Output of a DFT surrogate:

| formula | space group | method | θ_Debye [K] |
|---|---|---|---|
| C6H16S2O10Te2Ag2 | P-1 | ML-r2SCAN+rVV10 | 263 |